crystal & space group & case & theory & remark & result \\
\hline
trigonal In2GeTe4 (10-13) & P-3, No. 147 & - & ML-r2SCAN+rVV10 & - & ionization potential 5.2 eV \\
alumina covered by crystalline Ir3W & - & - & ML-r2SCAN meta-GGA & a learned potential made the glass; this method failed a lab check & effective work function 5.1 eV \\
cubic PtFr2F6 & Fm-3m, No. 225 & - & ML-r2SCAN meta-GGA & - & mean electron effective mass 4 electron masses \\
Fm-3m calcium(100) contact to Pmn2_1 AgCd2GaS4(100) & - & - & ML-r2SCAN+rVV10 with HSE06 band edges & this method failed a lab check & electron barrier -0.1 eV \\
GaP/Al0.375Ga0.625As0.0625P0.9375 on AlAs0.375P0.625(110) & - & - & ML-HSE06 with spin–orbit coupling & this method failed a lab check & electron barrier from the first layer into the second -0.1 eV \\
amorphous Ge0.6Sn0.4O2 on InAs & - & - & ML-r2SCAN with hybrid band edges & a learned potential made the glass; this method failed a lab check & electron barrier 1.0 eV \\
VGeTe3 in bilayer form & - & - & ML-r2SCAN+rVV10 & this method failed a lab check & work of separation 0.30 J/m² \\
film of P6_3mc indium nitride (11-20) on Pm-3m CsHgF3(100) & - & - & ML-r2SCAN+rVV10 with HSE06 band edges & - & valence offset (film less substrate) 1.2 eV \\
orthorhombic TiHf3K2N6 & Ibam, No. 72 & - & ML-r2SCAN meta-GGA & - & electronic permittivity 6.6 \\
hexagonal SrAlBO3F2 & P-62c, No. 190 & Tb at the Sr position (Tb_Sr) & ML-r2SCAN with HSE06 band edges & further charges may be stable; 4f levels left out & transition level above valence band (+1/0) 7.2 eV \\
amorphous SiO2/HfO2 with an oxide layer of 75% Ac and 25% Tc & - & - & ML-r2SCAN meta-GGA & a learned potential made the glass; this method failed a lab check; the HfO2 is largely crystalline & threshold shift -0.55 V \\
alumina covered by Be3Ta & - & - & ML-r2SCAN meta-GGA & a learned potential made the glass & unrelaxed work of separation 2.8 J/m² \\
triclinic Sr2Ba2SiAsO4F9 & P-1, No. 2 & - & ML-r2SCAN meta-GGA & - & formation energy -3.4 eV per atom \\
tetragonal HfBe2F8 & P4/nnc, No. 126 & - & ML-r2SCAN meta-GGA & - & mean electron effective mass 5 electron masses \\
AgSbTe2 & R-3m & (0001) surface & ML-BEEF-vdW, on RPBE's structures & - & adsorption energy of CO by BEEF-vdW -0.2 eV \\
orthorhombic InBa2SbS5 (010) & Pnma, No. 62 & from the bulk band edges & ML-r2SCAN+rVV10 & - & ionization potential 4.0 eV \\
Fe3Co3W2O12 & Pm-3m & - & ML-HSE06, on the structure from r2SCAN & - & electronic permittivity 5.4 \\
orthorhombic ZnZrGe (012) & Pnma, No. 62 & - & ML-r2SCAN meta-GGA & - & surface energy 1.4 J/m² \\
La2BaIr3Ge4 & P-4m2 & - & ML-r2SCAN meta-GGA & - & shear modulus 29 GPa \\
orthorhombic Mg3GeBr2 & Cmce, No. 64 & - & ML-r2SCAN+rVV10 & without LO-TO splitting & highest zone-center phonon frequency 369 cm⁻¹ \\
NbSbTe & C2/m & - & ML-HSE06 hybrid DFT & - & predicted band gap 0.0 eV \\
Al0.125Ga0.875As0.5625Sb0.4375/In0.5Al0.5As0.75P0.25 heterojunction on a (001) In0.625Al0.375As substrate & - & - & ML-HSE06 with spin–orbit coupling & this method failed a lab check & hole barrier from the first layer into the second 0.6 eV \\
A15 tungsten & - & dilute Hf impurity & ML-r2SCAN meta-GGA & - & heat of solution from its element 0.2 eV \\
rhombohedral TiCr2ZnO6 & R3, No. 146 & - & ML-r2SCAN+U & - & hole mass 6 m_e \\